Ca$_{5}$(PO$_{4}$)$_{3}$Br [P6$_{3}$/m] | ML-HSE06 | electronic permittivity: 2.84
Ag2CdIn2S5 [I-42d] | ML-r²SCAN | electronic permittivity by r2SCAN: 6.50
YTc$_{2}$Sb$_{5}$PdO$_{20}$ [Pmmm] | ML-r²SCAN and HSE06 | electronic permittivity: 4.78
Zn2HgAs6Br6 [R-3m] | ML-HSE06 | electronic permittivity: 5.82
Sr$_{5}$Ir$_{2}$O$_{10}$ [C222$_{1}$] | ML-HSE06 | electronic permittivity: 5.25
TbO(OLi) [P2$_{1}$/m] | ML-HSE06 | electronic permittivity: 3.43
ordered Al$_{1.5}$Ga$_{1.5}$Te$_{2}$S$_{2}$ [P3$_{1}$] | ML-HSE06 | electronic permittivity: 6.37
KCdSbS$_{3}$ [C2/c] | ML-r²SCAN and r²SCAN+rVV10 | electronic permittivity: 5.31
C$_{2}$H$_{6}$BF$_{4}$N$_{5}$ [C2/m] | ML-r²SCAN | electronic permittivity by r2SCAN: 2.30
ordered BaHf$_{0.75}$Ti$_{0.25}$O$_{3}$ [Amm2] | ML-r²SCAN | electronic permittivity: 4.56
K$_{4}$Te$_{2}$P$_{2}$S$_{11}$ [R3m] | ML-HSE06+D3 | electronic permittivity: 4.80
P$_{4}$O$_{10}$ [R3c] | ML-HSE06 | electronic permittivity: 2.30
CaCrO(PO$_{4}$) [Immm] | ML-r²SCAN+U and HSE06 | electronic permittivity: 3.33
LaGeSbSe$_{6}$ [P312] | ML-r²SCAN | electronic permittivity by r2SCAN: 10.0
LiY$_{2}$CuSe$_{4}$ [P2/m] | ML-r²SCAN and HSE06 | electronic permittivity: 6.52
LuInO3 [P63cm] | ML-r²SCAN | electronic permittivity by r2SCAN: 4.15
KBaNpS$_{4}$ [Cm] | ML-HSE06 | electronic permittivity: 5.48
SrCaLu2O5 [P21/m] | ML-r²SCANh | electronic permittivity: 3.67
HgBeO$_{2}$ [Pmc2$_{1}$] | ML-HSE06 | electronic permittivity: 4.86
LaMgCdSb$_{3}$S$_{8}$ [C2] | ML-r²SCANh | electronic permittivity: 7.80
Sr3Mg6Al6Se2O21 [Immm] | ML-PBE0 | electronic permittivity: 3.01
PuBeTl$_{3}$Ga$_{2}$S$_{7}$ [I$\bar{4}$] | ML-r²SCAN | electronic permittivity by r2SCAN: 6.81
LaSe$_{2}$ [P2$_{1}$/c] | ML-r²SCAN and r²SCAN+rVV10 | electronic permittivity: 11.7
Ag$_{2}$MnSi$_{2}$O$_{7}$ [P$\bar{1}$] | ML-HSE06 | electronic permittivity: 4.07
Hf$_{3}$MnGe$_{8}$Se$_{16}$ [P$\bar{1}$] | ML-HSE06, on the structure from r²SCAN | electronic permittivity in HSE06: 10.7
Gd$_{2}$RuO$_{5}$ [Pnma] | ML-r²SCAN | electronic permittivity: 5.96
Sc$_{3}$SbO$_{7}$ [P$\bar{1}$] | ML-HSE06 | electronic permittivity: 4.01
Ag$_{2}$Ge$_{3}$Br$_{8}$ [C2/m] | ML-r²SCAN | electronic permittivity by r2SCAN: 5.20
Ba3ZnTa2O9 [P-3m1] | ML-HSE06 | electronic permittivity: 4.21
BaY$_{2}$Ge$_{2}$O$_{7}$F$_{2}$ [I4/mmm] | ML-r²SCAN | electronic permittivity: 3.38
Ac6US12 [R-3] | ML-r²SCAN | electronic permittivity by r2SCAN: 5.66
cotunnite-type EuCl$_{2}$ | ML-HSE06 | electronic permittivity: 3.32